Estimated by a model fitted to DFT

Calculations on the Li2AgSb(100)/BaCl2(100) interface with ML-r2SCAN+rVV10 yield a work of separation per unit area of 0.7 J/m^2.

Calculations on the Pt2Si(112)/CuInO2(11-20) interface with ML-r2SCAN+rVV10 (remark: this method failed a lab check: work of separation) yield a work of separation per unit area of 1.8 J/m^2.

With ML-r2SCAN+rVV10, we obtain for Pnma PtSi(100) on P63mc InN(11-20) (remark: this method failed a lab check: work of separation) a work of separation per unit area of 2.7 J/m^2.

With ML-r2SCAN+rVV10, we obtain for the YSb(100)/Ba2PdF6(100) interface (remark: this method failed a lab check: work of separation) a work of separation per unit area of 1.6 J/m^2.

Calculations on the Bi2In4S9(100)/AlGaAs2(001) [zincblende (100)] interface with ML-r2SCAN+rVV10 yield a work of separation per unit area of 0.5 J/m^2.

With ML-r2SCAN+rVV10, we obtain for the interface between Sr(001) and Nb-ended NbB2(0001) (remark: this method has passed no lab check, and failed one on pairs that react) an interface separation energy of 1.7 J/m^2.

With ML-r2SCAN+rVV10, we obtain for I41md TaP(001) on Pm-3m TmIn3(100) a work of separation per unit area of 4.1 J/m^2.

With ML-r2SCAN+rVV10, we obtain for the Bi4Se3(0001)/SiO2(101) [I-42d] interface (remark: this method failed a lab check: work of separation) a work of separation per unit area of 1.1 J/m^2.

With ML-r2SCAN+rVV10, we obtain for the Pd13Te3(100)/Na(100) interface a work of separation per unit area of 1.7 J/m^2.

Calculations on the SrSi6N8(110)/MgCl2(0001) interface with ML-r2SCAN+rVV10 yield a work of separation per unit area of 0.1 J/m^2.

With ML-r2SCAN+rVV10, we obtain for R-3m Ti5Al2C3(0001) on Cmcm KCuO2(010) (remark: this method failed a lab check: work of separation) a work of separation per unit area of 0.4 J/m^2.

Calculations on Fd-3m YIr2(110) on Fm-3m Li2Se(110) with ML-r2SCAN+rVV10 (remark: this method failed a lab check: work of separation) yield a work of separation per unit area of 1.6 J/m^2.